Values estimated by a neural network for known or invented materials (not first-principles results):

crystal & symmetry & theory & bulk modulus [GPa] \\
\hline
Sr₂SeS & #122 & ML-r²SCAN+rVV10 & 37 \\
CrNa₂KO₄ & #121 & ML-r²SCAN & 48 \\
ScCo₃ & #82 & ML-r²SCAN & 146 \\
Ba3SrMo5PbO21 & Cm & ML-r²SCAN+U & 55 \\
Bi₆Na₂Se₅S₅ & #2 & ML-r²SCAN+rVV10 & 38 \\
Ga₂AuPt & #225 & ML-r²SCAN & 138 \\
MgAg₂GeTe₄ & #166 & ML-r²SCAN+rVV10 & 57 \\
ZnTl & #62 & ML-r²SCAN+rVV10 & 45 \\